# Approximate values from a learned model for real and hypothetical materials

ML-DFT-r2SCAN gives amorphous Ni82Hf18 oxide (remark: a learned potential made the glass) a static dielectric constant of 14.2.
ML-DFT-r2SCAN gives AcSbON2 in Fmmm a mean electron effective mass of 0.273 electron masses.
an ML model of a dielectric-dependent hybrid with spin–orbit coupling predicts that BaZrO3/KNbO3 grown on NdGaO3(001) (remark: this method failed a lab check) has a hole barrier from the first layer into the second of -0.10 eV.
ML-r²SCAN+U gives BaSr(SeO4)2 in P3221 a mean electron effective mass of 0.57 electron masses.